Neural-network predictions for materials that may not exist

| Crystal | Functional | Remark | Formation energy [eV/atom] |
|---|---|---|---|
| amorphous Sb73La27 oxynitride with 40% N | ML-r2SCAN | a learned potential made the glass | -1.5 |
| amorphous Sb9Si5Se86 | ML-r2SCAN+D3 | a learned potential made the glass | 0.0 |
| a-Ga<sub>0.08</sub>Sb<sub>0.09</sub>Se<sub>0.83</sub> | ML-r2SCAN+D3 | a learned potential made the glass | -0.1 |
| non-crystalline Ge0.54Al0.39Ta0.07O1.528N0.208 | ML-r2SCAN | a learned potential made the glass | -2.3 |